Rough figures, taken from calculations and perturbed at random.

Approximate PBE0 puts the donor level (+/0) above E$_{v}$ for the ($\mathrm{Ca_{Al}}$ + $\mathrm{Y_{Al}}$) complex in alpha-alumina (#167) at 1.06 eV.
Property: metastable triple donor level (3+/2+) below E$_{c}$; system: the ($\mathrm{F_{O}}$ + $\mathrm{V_{O}}$) complex in tetragonal germanium dioxide; approximate HSE06 value: about 1.18 eV.
Next is B_Ge or B_Si at the Ge/Si$_{0.25}$Ge$_{0.75}$(001) heterointerface (1.59×10¹⁴ per cm²) (remark: the alloy is an ordered stand-in), where approximate r2SCAN puts the energy at the Ge site in bulk Si$_{0.25}$Ge$_{0.75}$ relative to the main interface site at 0.1 eV.
For interstitial Br at the Si/Si$_{0.75}$Ge$_{0.25}$(001) interface (1.66×10¹⁴ per cm²) (remark: the alloy is an ordered stand-in), the relative energy of an interstitial in the bulk of Si$_{0.75}$Ge$_{0.25}$ (main interface site as zero) expected from approximate r2SCAN is 0.0 eV.
For migration of the Ag interstitial in θ-alumina (#12, charge state +1) (remark: The lowest form's or the saddle's largest moves, in the smaller cell and then in HSE06, add up to over 0.8 Å, so HSE06's value is less sure), we find the approximate r2SCAN E$_{m}$ along [0 1 0] to be about 0.0 eV.
Method: approximate r2SCAN (VASP, on a learned potential's structure, cutoff ev: 450, mesh ang: 32, semicore: True); property: mean segregation energy ΔE$_{seg}$ per point defect; structure: a Σ7(123) grain boundary in Rh with F in hole 1; value: about -1.79 eV.
Property: valence band step from Si$_{2}$N$_{2}$O to GeSe; system: the orthorhombic germanium selenide (100)/orthorhombic disilicon dinitride oxide (110) heterojunction; approximate r2SCAN+rVV10 with HSE06 band edges value: about 2.1 eV.
Density functional theory with approximate HSE06 puts the double donor level (2+/+) below E$_{c}$ for the ($\mathrm{Mg_{Si}}$ + $\mathrm{C_{i}}$) complex in 4H-silicon carbide (#186) (remark: Mg_Si–C_i(+2) can rearrange into a lower defect; Mg_Si–C_i can rearrange into a lower defect) at 1.84 eV.
This section concerns Hf$_{5}$Ge$_{3}$ on AlGaN$_{2}$(0001) (remark: this method failed its lab check), whose p-type Schottky barrier height in approximate r2SCAN with HSE06 band edges is 3.84 eV.
Evaluating the work of adhesion W$_{ad}$ for rigid separation for the crystalline zirconium/a-HfSiO$_{4}$ interface, interfacial oxygen 2 nm⁻² (remark: a learned potential made the glass) with approximate r2SCAN gives about 2.58 J/m^2.
Estimated E$_{seg}$ (relative to bulk AlN) for Sb in place of N at the interface of AlN on GaN(0001) (0.71×10¹⁴ per cm²) (approximate r2SCAN): about -1.9 eV.
For the junction between indium phosphide and In$_{0.75}$Al$_{0.25}$As$_{0.5625}$P$_{0.4375}$, strained to InP (001), approximate HSE06+SOC gives the valence band step from In$_{0.75}$Al$_{0.25}$As$_{0.5625}$P$_{0.4375}$ to InP as 0.1 eV.
The entry for a Σ19(331) grain boundary in Co with F in hole 1 records the approximate r2SCAN (Ansatz) mean segregation energy ΔE$_{seg}$ per point defect as -2.24 eV.
For the ($\mathrm{C_{O}}$ + $\mathrm{Mg_{Zr}}$) complex in monoclinic zirconia (#14), approximate r2SCAN gives the minimum computed energy of the pair at 4.47 Å relative to the pair at its shortest separation (total charge -4) as about -0.7 eV.
Density functional theory with approximate r2SCAN+rVV10 with HSE06 band edges puts the valence band step from ZrSSe to ZrSe$_{2}$ for the 2D heterostructure ZrSSe/zirconium diselenide (remark: this method failed a lab check: barrier for holes) at -0.01 eV.
Evaluating the E$_{seg}$ (relative to bulk Si$_{0.5}$Ge$_{0.5}$) for bismuth substituted for germanium or silicon at the interface of Si$_{0.5}$Ge$_{0.5}$ grown on Si(110) (0.6×10¹⁴ per cm²) (remark: the alloy is an ordered stand-in) with approximate r2SCAN gives about 0.0 eV.
Estimated separation work for CuPd(110) bonded to tantalum nitride (001) (rock salt structure) (approximate r2SCAN+rVV10): about 3.07 J/m^2.
